Surrogate-model predictions for materials that may not exist:

Cu3Nb2Mo3 in Immm; ML-DFT (r2SCAN); 400–700 nm absorption cross section per volume of a sphere in water in the small-particle limit: 10.0 μm²/μm³
Sr4CaAu5 in P4/mmm; ML-DFT (r2SCAN); 400–700 nm absorption cross section per volume of a sphere in water in the small-particle limit: 36.8 μm²/μm³
HfGe10Bi5Sb8 in Pm; ML-r2SCAN+rVV10; 400–700 nm absorption cross section per volume of a sphere in water in the small-particle limit: 8.40 μm²/μm³
Ba3CuGa4 in Pmmn; ML-DFT (r2SCAN); 400–700 nm absorption cross section per volume of a sphere in water in the small-particle limit: 16.9 μm²/μm³
VCo4Ir in F-43m; ML-DFT (r2SCAN); 400–700 nm absorption cross section per volume of a sphere in water in the small-particle limit: 9.9 μm²/μm³
CaGaAg2 in R-3m; ML-DFT (r2SCAN); 400–700 nm absorption cross section per volume of a sphere in water in the small-particle limit: 33.7 μm²/μm³
Co2Ag2Ir in C2/m; ML-DFT (r2SCAN); 400–700 nm absorption cross section per volume of a sphere in water in the small-particle limit: 14.6 μm²/μm³
Zr6GaZn5 in Cmmm; ML-DFT (r2SCAN); 400–700 nm absorption cross section per volume of a sphere in water in the small-particle limit: 12.4 μm²/μm³